Within ML-r2SCAN with HSE06 band edges, europium at the sodium position (Eu_{Na}) in K5 Mo4 Na3 O16 (space group P1) (remark: further charges may be stable) is found to have a transition level above valence band (+1/0) of 5.0 eV.

S vacancy in Al2SeS (space group P3m1) was studied in ML-HSE06 hybrid DFT (remark: further charges may be stable), where its transition level above valence band (+1/0) equals 0.5 eV.

Within ML-r2SCAN+rVV10 with HSE06 band edges, Al on Ga's site in Mg2RhGaSe5 (space group Cmc21) (remark: further charges may be stable) is found to have a transition level above valence band (+1/0) of 0.0 eV.

Fluorine at the oxygen position (F_{O}) in Gd1 O6 Sn1 Ta1 (space group Pna2₁) was studied in ML-HSE06 hybrid DFT (remark: further charges may be stable), where its transition level above valence band (+1/0) equals 4.7 eV.

Ytterbium at the silver position (Yb_{Ag}) in Ag1 Al1 S4 Zn2 (space group I4̄2m) was studied in ML-HSE06 hybrid DFT (remark: further charges may be stable), where its transition level above valence band (+1/0) equals 3.1 eV.

Indium at the oxygen position (In_{O}) in C₇H₇LiO₄ (space group P2₁/c) was studied in ML-HSE06 hybrid DFT (remark: further charges may be stable), where its transition level above valence band (+1/0) equals 2.0 eV.

Within ML-r2SCAN+rVV10 with HSE06 band edges, barium at the potassium position (Ba_{K}) in Al2 As3 K3 (space group P2₁/m) (remark: further charges may be stable) is found to have a transition level above valence band (+1/0) of 2.0 eV.

Within ML-HSE06 hybrid DFT, I on S's site in Ca5SeS4 (space group C2/m) (remark: further charges may be stable) is found to have a transition level above valence band (+1/0) of 3.2 eV.

Vanadium at the bismuth position in Bi2 O6 Sr1 (space group P3̄1m) was studied in ML-HSE06 hybrid DFT (remark: further charges may be stable), where its transition level above valence band (+1/0) equals 1.0 eV.

A lithium-site vacancy (V_{Li}) in Ba1 Li2 Mo1 Te2 (space group P1̄) was studied in ML-DD-RSH-CAM (remark: further charges may be stable), where its transition level above valence band (+1/0) equals 0.2 eV.

Within ML-DD-RSH-CAM, a phosphorus-on-germanium antisite (P_{Ge}) in Ga1 Ge1 P1 Sr2 (space group P2₁/m) (remark: further charges may be stable) is found to have a transition level above valence band (+1/0) of 0.4 eV.

Fluorine at the oxygen position (F_{O}) in Bi3 Mo1 O7 (space group C2) was studied in ML-HSE06 hybrid DFT (remark: further charges may be stable), where its transition level above valence band (+1/0) equals 1.4 eV.